Surrogate-model predictions

surrogate r2SCAN+rVV10 gives a tetragonal Ta3B2(100)/trigonal IrGe4(10-11) junction a work per unit area to separate the interface into two free surfaces of 3.84 J/m². surrogate r2SCAN+rVV10 predicts that Cmcm LaRh(001) on C2/m NbTe2(20-1) has a work per unit area to separate the interface into two free surfaces of 1.44 J/m². surrogate r2SCAN+rVV10 predicts that an orthorhombic ZrSi2(010)/rhombohedral LaCuO3(10-14) junction has a work per unit area to separate the interface into two free surfaces of 4.29 J/m². surrogate r2SCAN+rVV10 predicts that a hexagonal Pt2Ge(11-21)/tetragonal KAlF4(102) junction (remark: this method failed a lab check: work of separation) has a work per unit area to separate the interface into two free surfaces of 0.31 J/m². surrogate r2SCAN+rVV10 predicts that a hexagonal Mg(0001)/orthorhombic Rb2PtS2(011) junction (remark: this method failed a lab check: work of separation) has a work per unit area to separate the interface into two free surfaces of 0.35 J/m². surrogate r2SCAN+rVV10 gives a cubic Ni(111)/cubic BN(110) junction (remark: this method failed a lab check: work of separation) a work per unit area to separate the interface into two free surfaces of 1.98 J/m². surrogate r2SCAN+rVV10 gives a cubic HfMo2(111)/tetragonal MgH2(101) junction (remark: this method failed a lab check: work of separation) a work per unit area to separate the interface into two free surfaces of 2.55 J/m². surrogate r2SCAN+rVV10 predicts that a monoclinic MoTe2(001)/rhombohedral RbSmO2(10-11) junction (remark: this method failed a lab check: work of separation) has a work per unit area to separate the interface into two free surfaces of 0.41 J/m². surrogate r2SCAN+rVV10 gives Pm-3m Ti3AlC(100) on I-42d MgSiAs2(001) (remark: this method failed a lab check: work of separation) a work per unit area to separate the interface into two free surfaces of 2.41 J/m². surrogate r2SCAN+rVV10 gives a cubic Rh2P(100)/orthorhombic CaAg(001) junction a work per unit area to separate the interface into two free surfaces of 2.99 J/m². surrogate r2SCAN+rVV10 gives a TiSi2(010) (Cmcm)/rhombohedral CaPdF6(10-11) junction (remark: this method failed a lab check: work of separation) a work per unit area to separate the interface into two free surfaces of 4.21 J/m². surrogate r2SCAN+rVV10 predicts that a cubic HfO2(111)/cubic PbSe(100) junction has a work per unit area to separate the interface into two free surfaces of 0.56 J/m². surrogate r2SCAN+rVV10 predicts that a tetragonal AgYTe2(001)/cubic Lu2Ti2O7(100) junction has a work per unit area to separate the interface into two free surfaces of 1.07 J/m². surrogate r2SCAN+rVV10 gives a hexagonal YCo5(11-21)/orthorhombic CaCl2(010) junction (remark: this method failed a lab check: work of separation) a work per unit area to separate the interface into two free surfaces of 0.86 J/m². surrogate r2SCAN+rVV10 predicts that an orthorhombic MgB4(100)/cubic GaSb(111)B junction has a work per unit area to separate the interface into two free surfaces of 1.14 J/m². surrogate r2SCAN+rVV10 predicts that Ba(110) on MgB2(10−11) (aluminium diboride type) (remark: this method has passed no lab check, and failed one on pairs that react) has a reversible work per unit area to separate the interface into two free surfaces of 1.57 J/m². surrogate r2SCAN+rVV10 predicts that La(001) on HfO2(001) (baddeleyite structure) (remark: this method failed a lab check: a work of adhesion's change between two substrates) has a reversible work per unit area to separate the interface into two free surfaces of 2.16 J/m². surrogate r2SCAN+rVV10 gives I4/mcm Mo5Si3(101) on F-43m InAs(110) (remark: this method failed a lab check: work of separation) a work per unit area to separate the interface into two free surfaces of 2.16 J/m². surrogate r2SCAN+rVV10 predicts that a hexagonal Pt2B(10-10)/rhombohedral La2GeI2(0001) junction (remark: this method failed a lab check: work of separation) has a work per unit area to separate the interface into two free surfaces of 0.37 J/m². surrogate r2SCAN+rVV10 predicts that a cubic Ta(100)/cubic BeS(100) junction (remark: this method failed a lab check: work of separation) has a work per unit area to separate the interface into two free surfaces of 3.1 J/m². surrogate r2SCAN+rVV10 gives Fm-3m VN(100) on P41212 Ti5Si4(001) a work per unit area to separate the interface into two free surfaces of 3 J/m². surrogate r2SCAN+rVV10 gives a tetragonal PdHg(110)/rhombohedral ZnSnF6(01-12) junction (remark: this method failed a lab check: work of separation) a work per unit area to separate the interface into two free surfaces of 0.41 J/m². surrogate r2SCAN+rVV10 gives a tetragonal La2BiO2(101)/trigonal PdTe2(0001) junction a work per unit area to separate the interface into two free surfaces of 0.92 J/m². surrogate r2SCAN+rVV10 gives an orthorhombic Y3Ge5(001)/tetragonal FePt(101) junction a work per unit area to separate the interface into two free surfaces of 2.54 J/m². surrogate r2SCAN+rVV10 gives an orthorhombic RuB2(110)/cubic AgI(110) junction (remark: this method failed a lab check: work of separation) a work per unit area to separate the interface into two free surfaces of 1.01 J/m². surrogate r2SCAN+rVV10 gives an InSe(0001) (P6_3/mmc)/tetragonal NbO2(100) junction a work per unit area to separate the interface into two free surfaces of 0.3 J/m². surrogate r2SCAN+rVV10 gives P63/m Nb3Se4(11-20) on P42/nmc ZrO2(001) (remark: this method failed a lab check: work of separation) a work per unit area to separate the interface into two free surfaces of 0.91 J/m². surrogate r2SCAN+rVV10 gives Cmcm ZrSi2(021) on P42/mnm MoO2(100) a work per unit area to separate the interface into two free surfaces of 1.78 J/m². surrogate r2SCAN+rVV10 predicts that a cubic TiW(111) [bcc (111)]/cubic BeTe(111)B junction (remark: this method failed a lab check: work of separation) has a work per unit area to separate the interface into two free surfaces of 2.38 J/m². surrogate r2SCAN+rVV10 predicts that a cubic SnF3(110)/tetragonal AgInSe2(110) junction has a work per unit area to separate the interface into two free surfaces of 0.33 J/m². surrogate r2SCAN+rVV10 predicts that a tetragonal MoO2(100)/hexagonal Ru(0001) junction has a work per unit area to separate the interface into two free surfaces of 2.39 J/m². surrogate r2SCAN+rVV10 predicts that a cubic MgCu2(111)/cubic InP(110) junction (remark: this method failed a lab check: work of separation) has a work per unit area to separate the interface into two free surfaces of 1.76 J/m².